Neural-network predictions for real and hypothetical materials (not calculations)

We ran an ML model of a dielectric-dependent hybrid + SOC on KNb0.75Sb0.25O3/PbSnO3 on SrTiO3(001) (remark: this method failed a lab check) and found that its conduction band offset (PbSnO3 relative to KNb0.75Sb0.25O3) is 0.70 eV.
We ran ML-r2SCAN+rVV10 with HSE06 band edges on the interface between Os(0001) and HfGeO4(112) and found that its n-type SBH is 2.92 eV.
When an orthorhombic P(010)/wurtz-stannite Cu2HgSiS4(010) stack is calculated with ML-r2SCAN+rVV10 (remark: this method failed a lab check), the work of separation per unit area is 0.34 J m⁻².
We ran ML-HSE06 + SOC on the Ge/Zn0.4375Cd0.1875Mg0.375S heterojunction (substrate: GaAs(110)) (remark: this method failed a lab check) and found that its conduction band offset (Zn0.4375Cd0.1875Mg0.375S relative to Ge) is 0.05 eV.
We ran ML-HSE06 on non-crystalline Al0.52Si0.24Ta0.24OxNy (N/(N+O) = 0.21) (remark: a learned potential made the glass) and found that its estimated Eg (with band tails) is 3.90 eV.
When the cubic AlAs(110)/cubic KBr(100) interface is calculated with ML-r2SCAN+rVV10 with HSE06 band edges, the valence band offset (AlAs relative to KBr) is 2.01 eV.
We ran ML-r2SCAN on V11MnCN5Zn2 (space group P-1) and found that its estimated band gap is 0.00 eV.
When Al4AuN5 (space group P4/mmm, no. 123) is calculated with ML-r2SCAN, the K0 is 213 GPa.